These calculated values have been blurred a little, so none is exact

{"formula": "InP", "sg": "F-43m", "case": "Cu migration by the interstitial mechanism, zinc-blende, charge +1", "xc": "approximate r2SCAN meta-GGA", "ΔE_m for 3D migration [eV]": 0.58}
{"formula": "rhombohedral LiTaO3", "case": "He(i) migration, charge state 0", "xc": "approximate r2SCAN meta-GGA", "ΔE_m for 3D migration [eV]": 1.48}
{"formula": "wurtzite ZnO", "case": "vacancy-mediated titanium diffusion on the zinc sublattice, charge state 0", "xc": "approximate r2SCAN meta-GGA", "energy barrier for migration within the (0 0 1) plane [eV]": 1.61}
{"formula": "Y3Al5O12", "sg": "Ia-3d", "case": "In migration by the interstitial mechanism, garnet, charge +1", "xc": "approximate r2SCAN meta-GGA", "ΔE_m for 3D migration [eV]": 0.61}
{"formula": "fcc Ni", "case": "vacancy-mediated platinum diffusion on the nickel sublattice", "xc": "approximate r2SCAN meta-GGA", "ΔE_m for 3D migration [eV]": 1.73}
{"formula": "zinc blende BAs", "case": "Cu(i) migration, charge state +1", "xc": "approximate r2SCAN meta-GGA", "ΔE_m for 3D migration [eV]": 0.93}
{"formula": "BeO", "sg": "P63mc", "case": "Cr migration by the interstitial mechanism, wurtzite, charge +3, unpaired electrons: 3", "xc": "approximate r2SCAN meta-GGA", "energy barrier for migration within the (0 0 1) plane [eV]": 2.4}
{"formula": "GeO2", "sg": "P42/mnm", "case": "vanadium migration by the interstitial mechanism, rutile, charge +3, unpaired electrons: 2", "xc": "approximate HSE06 hybrid DFT", "migration energy barrier along the [0 0 1] direction [eV]": 0.87}
{"formula": "CaF2", "sg": "Fm-3m", "case": "K migration by the interstitial mechanism, fluorite-type, charge +1", "xc": "approximate r2SCAN meta-GGA", "ΔE_m for 3D migration [eV]": 2.18}
{"formula": "Al2O3", "sg": "C2/m", "case": "vanadium migration by the interstitial mechanism, θ-phase, charge +3, unpaired electrons: 2", "xc": "approximate r2SCAN meta-GGA", "migration energy barrier along the [0 1 0] direction [eV]": 0.46}
{"formula": "zinc blende ZnS", "case": "Ru(i) migration, charge state 0, unpaired electrons: 2", "xc": "approximate r2SCAN meta-GGA", "ΔE_m for 3D migration [eV]": 0.35}
{"formula": "orthorhombic YF3", "case": "Ta(i) migration, charge state +5", "xc": "approximate HSE06 hybrid DFT", "remark": "The lowest form's or the saddle's largest moves, in the smaller cell and then in HSE06, add up to over 0.8 Å, so HSE06's value is less sure", "migration energy barrier along the [0 1 0] direction [eV]": 1.61}